Task: estimate the ML-DFT-r2SCAN result for tetragonal Ca5Au2Sn (I4/mcm).
Answer: elastic constant C33 50 GPa